Machine-learning estimates (not first-principles results)

[ML-r2SCAN+U] Nb₂ScSr₃O₉ (P2/m, #10): plasma frequency = 2.66 eV